Properties predicted by machine learning for real and hypothetical materials.

ML-r2SCAN+rVV10 run on YGa₂ (101̄1) grown on nickel antimonide (101̄0) (remark: this method failed a lab check) finished: work of separation = 1.62 J/m²
ML-r2SCAN+rVV10 run on pentatungsten trisilicide (110) grown on gold (111) (remark: this method failed a lab check) finished: work of separation = 3.15 J/m²
ML-r2SCAN+rVV10 run on P-3m1 Ba5Nb4O15(0001) on I-4 Cu2ZnSnS4(001), fit 2 (remark: this method failed a lab check) finished: work of separation = 0.96 J/m²
ML-r2SCAN+rVV10 run on ruthenium (101̄0) grown on zirconium diboride (101̄1) (remark: this method failed a lab check) finished: work of separation = 4.65 J/m²